Machine-learning estimates, not calculations

crystal & space group & case & method & remark & result \\
\hline
h-BN & P63/mmc & N on B's site next to Re on B's site & estimated DFT-HSE06 & shallow levels aren't counted & transition level above valence band (+2/+1) 1.71 eV \\
rhombohedral AlLaO$_3$ & R-3c & Cd–Mg defect pair ($\mathrm{Cd_{Al}}$–$\mathrm{Mg_{La}}$) & ML-DFT-HSE06 & - & binding energy (positive if they attract) (Fermi level at mid-gap) 0.14 eV \\
4H-CSi & - & B–Co defect pair ($\mathrm{B_{Si}}$–$\mathrm{Co_{i}}$) & surrogate DFT-HSE06 & - & binding energy (positive if they attract) (Fermi level at the conduction band's bottom) 0.81 eV \\
InGaZnO4 & P2/m & K on In's site next to Mg on Zn's site, an ordered alloy & ML-estimated DFT-HSE06 & shallow levels aren't counted & transition level above valence band (-1/-2) 1.03 eV \\
rock-salt MgO & - & Al–Sb defect pair ($\mathrm{Al_{Mg}}$–$\mathrm{Sb_{Mg}}$) & estimated DFT-HSE06 & - & binding energy (positive if they attract) (Al_Mg(+1) + Sb_Mg(+3) → Al_Mg–Sb_Mg(+4)) -1.05 eV \\
alpha-quartz O$_2$Si & - & Fe–O defect pair ($\mathrm{Fe_{i}}$–$\mathrm{O_{i}}$) & estimated DFT-HSE06 & shallow levels aren't counted & transition level below conduction band (+2/+1) 7.21 eV \\
baddeleyite-type HfO$_2$ & - & Re–Sr defect pair ($\mathrm{Re_{Hf}}$–$\mathrm{Sr_{Hf}}$) & ML-predicted DFT-HSE06 & - & binding energy (positive if they attract) (Fermi level at the host's own trapped hole's level) -0.55 eV \\
A-La$_2$O$_3$ & - & C–Be defect pair ($\mathrm{C_{La}}$–$\mathrm{Be_{i}}$) & estimated DFT-HSE06 & - & binding energy (positive if they attract) (Fermi level at the conduction band's bottom) 2.05 eV \\
diamond cubic Si & Fd-3m & K–Si defect pair ($\mathrm{K_{Si}}$–$\mathrm{Si_{i}}$) & ML-predicted DFT-HSE06 & - & binding energy (positive if they attract) (K_Si(-1) + Si_i(+2) → K_Si–Si_i(+1)) 3.31 eV \\
baddeleyite (O$_2$Zr) & - & Na–Si defect pair ($\mathrm{Na_{Zr}}$–$\mathrm{Si_{Zr}}$) & ML-estimated DFT-HSE06 & - & binding energy (positive if they attract) (between neutral defects) 1.9 eV \\
tetragonal GeO$_2$ & - & F–Li defect pair ($\mathrm{F_{i}}$–$\mathrm{Li_{i}}$) & estimated DFT-HSE06 & shallow levels aren't counted & transition level above valence band (+1/0) 0.68 eV \\
LiTaO3 & R3c & As migration by the interstitial mechanism, rhombohedral, charge -1 & surrogate DFT-HSE06 & - & migration barrier 0.69 eV \\
α-Ge & - & Cu–S defect pair ($\mathrm{Cu_{Ge}}$–$\mathrm{S_{Ge}}$) & surrogate DFT-HSE06 & - & binding energy (positive if they attract) (Cu_Ge(-1) + S_Ge(+2) → Cu_Ge–S_Ge(+1)) 1.52 eV \\
wurtzite AlN & P6$_3$mc & Sb–K defect pair ($\mathrm{Sb_{Al}}$–$\mathrm{K_{i}}$) & ML-predicted DFT-HSE06 & - & binding energy (positive if they attract) (Fermi level at the valence band's top) -1.04 eV \\
α-Al$_2$O$_3$ & R-3c & Sn–F defect pair ($\mathrm{Sn_{Al}}$–$\mathrm{F_{i}}$) & estimated DFT-HSE06 & - & binding energy (positive if they attract) (Sn_Al(+1) + F_i(+1) → Sn_Al–F_i(+2)) -0.3 eV \\
Si2N2O & Cmc21 & Zr migration by the interstitial mechanism, orthorhombic, charge 0 & ML-predicted DFT-r2SCAN & - & migration barrier 0.89 eV \\
zinc-blende InP & F-43m & $\mathrm{Mo_{i}}$ migration, singly positive & ML-predicted DFT-HSE06 & - & migration barrier 1.2 eV \\
β-Ga$_2$O$_3$ & C2/m & As–Ti defect pair ($\mathrm{As_{O}}$–$\mathrm{Ti_{Ga}}$) & ML-predicted DFT-HSE06 & - & binding energy (positive if they attract) (between neutral defects) 1.46 eV \\
zinc-blende AsGa & - & Na–Ti defect pair ($\mathrm{Na_{Ga}}$–$\mathrm{Ti_{Ga}}$) & ML-estimated DFT-HSE06 & - & binding energy (positive if they attract) (Na_Ga(-2) + Ti_Ga(+1) → Na_Ga–Ti_Ga(-1)) 0.74 eV \\
HfZrO4 & Pc & Be on Hf's site next to interstitial Cu, an ordered alloy & ML-estimated DFT-HSE06 & - & binding energy (positive if they attract) (Be_Hf(0) + Cu_i(+2) → Be_Hf–Cu_i(+2)) 1.6 eV \\
TeZn & F-43m & Nb–Sr defect pair ($\mathrm{Nb_{Zn}}$–$\mathrm{Sr_{Zn}}$) & ML-DFT-HSE06 & shallow levels aren't counted & transition level below conduction band (0/-1) 0.41 eV \\
HfSiO4 & I41/amd & Ti migration by the interstitial mechanism, zircon-type, charge +1 & ML-estimated DFT-HSE06 & - & migration barrier 0.74 eV \\
2H-MoS2 & P63/mmc & Ga on Mo's site next to N on S's site & ML-DFT-HSE06 & - & binding energy (positive if they attract) (Ga_Mo(-1) + N_S(0) → Ga_Mo–N_S(-1)) 0.21 eV \\
zinc-blende GaSb & F-43m & $\mathrm{F_{i}}$ migration, singly negative & ML-predicted DFT-r2SCAN & - & migration barrier 1.05 eV \\
B4 OZn & - & Cl–Si defect pair ($\mathrm{Cl_{O}}$–$\mathrm{Si_{O}}$) & estimated DFT-HSE06 & - & binding energy (positive if they attract) (between neutral defects) 0.17 eV \\
diamond (C) & - & Be–Na defect pair ($\mathrm{Be_{C}}$–$\mathrm{Na_{C}}$) & surrogate DFT-HSE06 & shallow levels aren't counted & transition level above valence band (-2/-3) 4.54 eV \\
wurtzite GaN & - & Y–F defect pair ($\mathrm{Y_{Ga}}$–$\mathrm{F_{i}}$) & estimated DFT-HSE06 & - & binding energy (positive if they attract) (Fermi level at mid-gap) 0.76 eV \\
cubic O$_3$Sc$_2$ & Ia-3 & Hf–Sr defect pair ($\mathrm{Hf_{Sc}}$–$\mathrm{Sr_{Sc}}$) & surrogate DFT-HSE06 & - & binding energy (positive if they attract) (between neutral defects) 4.87 eV \\
zircon-type O$_4$SiZr & - & Ti–Ti defect pair ($\mathrm{Ti_{Si}}$–$\mathrm{Ti_{Zr}}$) & ML-predicted DFT-HSE06 & shallow levels aren't counted & transition level above valence band (-2/-3) 6.32 eV \\
2H-S$_2$W & P6$_3$/mmc & La–Cr defect pair ($\mathrm{La_{W}}$–$\mathrm{Cr_{i}}$) & estimated DFT-HSE06 & - & binding energy (positive if they attract) (between neutral defects) 2.7 eV \\
bcc Mo & Im-3m & Mo-vacancy-assisted migration of Mo-site H & surrogate DFT-r2SCAN & - & migration barrier 0.95 eV \\
zinc-blende AlAs & F-43m & Al-vacancy-assisted migration of Al-site B, triply negative & surrogate DFT-r2SCAN & - & migration barrier 2.19 eV \\